Machine-learning estimates, not calculations

CrB(111) (Cmcm)/K₂Te(110) (Fm3̄m) interface by estimated r²SCAN+rVV10 (remark: this method failed a lab check: work of separation) => ideal work of separation (W_sep) 0.81 J/m^2
Ir₃Ge₇(100) (Im3̄m)/Ca₂AsI(101̄4) (R3̄m) interface by estimated r²SCAN+rVV10 (remark: this method failed a lab check: work of separation) => ideal work of separation (W_sep) 1.11 J/m^2
Rb₂Se(111) (Fm3̄m)/InVO₄(010) (Cmcm) interface by estimated r²SCAN+rVV10 => ideal work of separation (W_sep) 0.48 J/m^2
BaBr₂(001) (Pnma)/SnO₂(101) (P4₂/mnm) interface by estimated r²SCAN+rVV10 => ideal work of separation (W_sep) 0.76 J/m^2
interface between Ce(001) and LaPO₄(010) by estimated r²SCAN+rVV10 (remark: this method failed a lab check: a work of adhesion's change between two substrates) => separation work 0.88 J/m^2
PrHg(100) (Pm3̄m)/K₂Se₃(010) (Cmc2₁) interface by estimated r²SCAN+rVV10 (remark: this method failed a lab check: work of separation) => ideal work of separation (W_sep) 2.75 J/m^2
interface between Ce(001) and SnO(001) by estimated r²SCAN+rVV10 (remark: this method failed a lab check: a work of adhesion's change between two substrates) => separation work 0.92 J/m^2
TiGa₃(101) (I4/mmm)/CuAl₂(211) (I4/mcm) interface by estimated r²SCAN+rVV10 => ideal work of separation (W_sep) 2.6 J/m^2